Surrogate-model predictions

Crystal	Space group	System	Method	Remark	Result
ZrSiO4	I4_1/amd	Zr-site Zn neighboring an interstitial N atom	ML-predicted HSE06	shallow levels aren't counted	(2-/3-) charge transition level above the VBM 4.21 eV
β-Ga2O3	-	Ga-site As neighboring an interstitial Cu atom	ML-estimated HSE06	shallow levels aren't counted	(+/-) charge transition level above the VBM 4.04 eV
rutile SnO2	P4_2/mnm	Sn-site In neighboring Sn-site Li	ML-estimated HSE06	-	binding energy E_b for neutral defects (energy cost of separating the pair) 1.22 eV
Si3N4	P6_3/m	Zn interstitial migration, β-phase, neutral charge state	estimated HSE06	-	migration barrier 0.14 eV
zinc-blende Si0.5Ge0.5	-	Si-site Pd neighboring an interstitial F atom, alloy in an ordered configuration	ML-HSE06	-	binding energy E_b for (Pd_Si-F_i)^- from Pd_Si^0 + F_i^- (energy cost of separating the pair) 0.44 eV
ordered Hf0.5Zr0.5O2	Pc	Zr-site Ga neighboring Hf-site Re, alloy in an ordered configuration	surrogate HSE06	shallow levels aren't counted	(2-/3-) charge transition level above the VBM 4.95 eV
diamond cubic Si	-	Te substitutional neighboring an interstitial Cr atom	surrogate HSE06	shallow levels aren't counted	(+/0) charge transition level above the VBM 1.1 eV
ZrO2	P21/c	Co migration by the interstitial mechanism, monoclinic, charge +3	surrogate r²SCAN	-	migration barrier 3.44 eV
sinoite (Si2N2O)	-	N-site I neighboring N-site Te	surrogate HSE06	shallow levels aren't counted	(3+/+) charge transition level above the VBM 2.85 eV
m-HfO2	-	Hf-site Sn neighboring a Hf self-interstitial	estimated HSE06	shallow levels aren't counted	(2+/0) charge transition level above the VBM 4.14 eV
diamond-cubic Ge	Fd-3m	interstitial Be next to interstitial H	ML-predicted HSE06	-	binding energy E_b for (Be_i-H_i)^+ from Be_i^0 + H_i^+ (energy cost of separating the pair) 1.74 eV
α-SnO	P4/nmm	Re on Sn's site next to Sb on Sn's site	ML-HSE06	-	binding energy E_b for n-type limit, E_F = E_c (energy cost of separating the pair) -0.11 eV